Predictions of a model fitted to DFT

[an ML model of the study of adsorption in HSE06 (starting from r²SCAN+rVV10's structures)] (112) Pd4 Sc1 Zn5 surface (#123): CO adsorption energy (HSE06) = -1.3 eV